Neural-network predictions for possibly hypothetical materials:

With ML-r2SCAN+rVV10, we obtain for monoclinic In<sub>2</sub>AlAsP<sub>2</sub> [C2, monoclinic] (temperature: 300) a mean lattice thermal conductivity with one isotope of each element at 300 K by the Boltzmann equation in r2SCAN of 22.9 W/(m K).
With ML-DFT-r2SCAN, we obtain for orthorhombic RaTaNbSe<sub>4</sub> [Pbcm, orthorhombic] (temperature: 300) a mean lattice thermal conductivity with one isotope of each element at 300 K by the Boltzmann equation in r2SCAN of 3.11 W/(m K).
With ML-DFT-r2SCAN, we obtain for monoclinic Cs<sub>2</sub>MgIn<sub>2</sub>GeS<sub>7</sub> [P2<sub>1</sub>/c, monoclinic] a mean lattice thermal conductivity with one isotope of each element at 300 K by the Boltzmann equation in r2SCAN of 0.48 W/(m K).
With ML-r2SCAN+rVV10, we obtain for monoclinic Mg<sub>3</sub>TeS<sub>2</sub> [Cm, monoclinic] (300 K) an isotopically pure lattice thermal conductivity of 8.9 W/(m K).
With ML-DFT-r2SCAN, we obtain for triclinic CdCuBi<sub>2</sub>O<sub>5</sub> [P1, triclinic] (300 K) an isotopically pure lattice thermal conductivity of 2.60 W/(m K).
With ML-DFT-r2SCAN, we obtain for orthorhombic Ba<sub>2</sub>InSbS<sub>5</sub> [Cmc2<sub>1</sub>, orthorhombic] a mean lattice thermal conductivity with one isotope of each element at 300 K by the Boltzmann equation in r2SCAN of 1.15 W/(m K).
With ML-r2SCAN+U, we obtain for triclinic Ga(SbO<sub>4</sub>)F [P-1, triclinic] (300 K) an isotopically pure lattice thermal conductivity of 8.0 W/(m K).
Calculations on Rb2In3Au2SeS4 [P212121] (at 300 K) with ML-r2SCAN+rVV10 yield an isotopically pure lattice thermal conductivity of 0.43 W/(m K).
Calculations on orthorhombic CuFeO<sub>2</sub> (cuprous ferrite) [Pca2<sub>1</sub>, orthorhombic] (300 K) with ML-r2SCAN+U yield an isotopically pure lattice thermal conductivity of 2.98 W/(m K).
Calculations on orthorhombic LiGeAsTe [Pca2<sub>1</sub>, orthorhombic] (temperature: 300) with ML-r2SCAN+rVV10 yield a mean lattice thermal conductivity with one isotope of each element at 300 K by the Boltzmann equation in r2SCAN of 4.1 W/(m K).
Calculations on orthorhombic LiPaSn<sub>2</sub>S<sub>5</sub> [Cmc2<sub>1</sub>, orthorhombic] with ML-r2SCAN+rVV10 yield a mean lattice thermal conductivity with one isotope of each element at 300 K by the Boltzmann equation in r2SCAN of 1.21 W/(m K).
Calculations on Bi2AsP [R3m] (at 300 K) with ML-DFT-r2SCAN yield an isotopically pure lattice thermal conductivity of 4.1 W/(m K).